crystal; space group; case; functional; remark; result
Ir4Ga2Zn5Mn6; #59; -; ML-r2SCAN; -; energy of formation -0.33 eV/atom
crystalline GaZr/HfO2 interface, with 7 interfacial O atoms per nm²; -; -; ML-r2SCAN; a learned potential made the glass; unrelaxed work of separation 3.42 J/m²
NaCr3S2O14H6; #166; -; ML-HSE06; -; estimated band gap 4.57 eV
tritin tetranitride (Sn3N4); #227; H interstitial (H(i)); ML-r2SCAN with HSE06 band edges; further charges may be stable; transition level above valence band (+1/0) 1.60 eV
TlCuGePd2; #25; -; ML-HSE06; -; estimated band gap 0.00 eV
F-43m ZnSe(111)B on C2/m Ga2O3(100); -; -; ML-r2SCAN+rVV10 with HSE06 band edges; -; valence offset (film less substrate) 2.62 eV
(001) ZnSr surface; #62; -; ML-r2SCAN; -; work function 2.54 eV
interface of MgSe with InxAl1−xAs (x = 0.4375), (001) orientation, at the in-plane lattice constant of InP; -; -; ML-HSE06 + spin-orbit coupling; this method failed a lab check; electron barrier from the first layer into the second -0.35 eV
Co4MnCe; #216; manganese–cobalt anti-site defect pair, charge: 0; ML-r2SCAN; -; energy to exchange two nearby atoms 0.17 eV
fcc copper; -; single tellurium impurity atom; ML-r2SCAN; -; heat of solution from its element 1.29 eV
crystalline Ag3Ta on amorphous Al2O3; -; -; ML-r2SCAN; a learned potential made the glass; unrelaxed work of separation 1.50 J/m²
interface of InSb with InxAl1−xP (x = 0.3125), (001) orientation, at the in-plane lattice constant of In0.625Al0.375As; -; -; ML-HSE06 + spin-orbit coupling; this method failed a lab check; electron barrier from the first layer into the second 0.07 eV
interface of In0.3125Ga0.6875P0.25Sb0.75 with InxAl1−xP (x = 0.5625), (001) orientation, at the in-plane lattice constant of InP; -; -; ML-HSE06 + spin-orbit coupling; this method failed a lab check; hole barrier from the first layer into the second 1.21 eV
Fe2Cr2Sr2N4O19; #87; -; ML-r2SCAN+U; -; mean electron mass 15.4 m_e
Rb6PoO6; #148; F at the O position (F(O)); ML-HSE06; further charges may be stable; transition level above valence band (+1/0) 1.81 eV
V3GeN; #63; -; ML-r2SCAN; -; shear modulus 90 GPa